Estimates, from a fitted model

# ML-estimated highest phonon frequency [cm⁻¹]; ML-estimated enthalpy of formation [eV atom⁻¹]
RbFeCrF6: 588 -2.88
Li0.5Cu0.5NiO2: 613 -1.29
ClDyO3Se: 802 -2.28
CsPb0.88K0.12F2.9 [Pm-3m]: 342 -2.63
IrF3.9Cl0.1: 685 -1.48
As2H2Ni3O10Rb2: 1636 -1.53
BeF8Li2NaYb: 796 -3.59
BaGd2Nb2O12Zn3: 788 -2.91
AuMnTe4: 182 -0.24
Tl3(SO4)F [P-43m]: 1024 -1.42
Li0.5Rb0.5H2N: 3026 -0.40
V0.01Sn0.99O2 [P4_2/mnm]: 788 -2.01
Mn3As2H26C6O6N8 [P-1]: 2986 -0.51
CrIS: 372 -0.75
Sm0.05Lu1.95O3: 638 -3.90
RbNiCO3F: 1528 -1.90
AgC2Zr: 1006 -0.20
K2O5SiZr: 1011 -3.08
BiBr6Cs2Li: 214 -1.50
Ca(RbO)2: 366 -2.01
DyInO4: 768 -2.49
V3H14Br2N5: 3050 -0.47
Ba2O3P: 832 -2.94
La2MnNiO6Sr0.015Pb0.085: 661 -2.80